SrBiO2Br [No. 63] by ML-r2SCAN meta-GGA => hole mass 2.63 m_e
CaBi2O6 [P-31m] by ML-r2SCAN meta-GGA => hole mass 5.1 m_e